Estimated by a model fitted to DFT

According to ML-estimated hybrid DFT (HSE06), the (As$_\text{O}$–H$_\text{i}$) defect complex in monoclinic HfO$_2$ (space group #14) has an association energy (As$_\text{O}$[−] + H$_\text{i}$[+] ⇌ (As$_\text{O}$–H$_\text{i}$)[0], positive means attraction) of 0.95 eV.

According to ML-estimated hybrid DFT (HSE06), the (B$_\text{C}$–Bi$_\text{Si}$) defect complex in 4H-SiC (remark: shallow levels aren't counted) has a (0/2−) level relative to the valence band maximum of 3.07 eV.

At the estimated hybrid DFT (HSE06) level, the (C$_\text{O}$–Li$_\text{i}$) defect complex in low quartz (SiO$_2$) (remark: shallow levels aren't counted) shows a (3+/2+) level's depth below the conduction band minimum of 6.72 eV.

According to ML-predicted hybrid DFT (HSE06), the (Ca$_\text{Zr}$–W$_\text{Hf}$) defect complex in HfZrO$_4$ (space group #7) (an ordered alloy) has an association energy (Ca$_\text{Zr}$[2−] + W$_\text{Hf}$[2+] ⇌ (Ca$_\text{Zr}$–W$_\text{Hf}$)[0], positive means attraction) of 0.93 eV.

At the ML-estimated hybrid DFT (HSE06) level, the (Al$_\text{Ga}$–Ti$_\text{Ga}$) defect complex in GaN shows an association energy (Al$_\text{Ga}$[0] + Ti$_\text{Ga}$[0] ⇌ (Al$_\text{Ga}$–Ti$_\text{Ga}$)[0], positive means attraction) of 0.01 eV.

According to ML-estimated hybrid DFT (HSE06), the (As$_\text{O}$–In$_\text{Ge}$) defect complex in rutile GeO$_2$ (space group #136) (remark: shallow levels aren't counted) has a (2+/0) level relative to the valence band maximum of 1.75 eV.

At the ML-estimated hybrid DFT (HSE06) level, Al on Si's site next to Be on Si's site in beta-Si3N4 (space group P63/m) (remark: shallow levels aren't counted) shows a (0/−) level relative to the valence band maximum of 0.58 eV.

At the estimated DFT (r2SCAN) level, diffusion of interstitial K in fluorite-type CaF$_2$ (+1 charge state) shows a migration barrier of 2.05 eV.

According to ML-hybrid DFT (HSE06), Y on Ti's site next to interstitial Cl in anatase TiO2 (space group I41/amd) (remark: shallow levels aren't counted) has a (0/−) level relative to the valence band maximum of 2.76 eV.

At the estimated DFT (r2SCAN) level, diffusion of interstitial W in ordered crystalline InGaZnO$_4$ (+2 charge state) shows a migration barrier of 1.24 eV.

According to ML-predicted hybrid DFT (HSE06), Pt on C's site next to interstitial H in C (space group Fd-3m) has an association energy (E$_F$ at the CBM, positive means attraction) of 0.51 eV.

At the ML-predicted hybrid DFT (HSE06) level, the (Cl$_\text{N}$–Na$_\text{i}$) defect complex in h-BN (space group #194) shows an association energy (Cl$_\text{N}$[2+] + Na$_\text{i}$[+] ⇌ (Cl$_\text{N}$–Na$_\text{i}$)[3+], positive means attraction) of -1.71 eV.

According to ML-estimated DFT (r2SCAN), diffusion of interstitial Co in θ-Al$_2$O$_3$ (+2 charge state) has a migration barrier of 0.51 eV.

At the ML-predicted hybrid DFT (HSE06) level, the (C$_\text{O}$–C$_\text{Zr}$) defect complex in monoclinic ZrO$_2$ (remark: shallow levels aren't counted) shows a (2+/2−) level relative to the valence band maximum of 3.44 eV.

At the surrogate hybrid DFT (HSE06) level, the (Zn$_\text{Cd}$–Ni$_\text{i}$) defect complex in CdTe shows an association energy (E$_F$ at midgap, positive means attraction) of 0.14 eV.

According to ML-hybrid DFT (HSE06), the (H$_\text{i}$–Mn$_\text{i}$) defect complex in Ge (remark: shallow levels aren't counted) has a (+/0) level relative to the valence band maximum of 0.28 eV.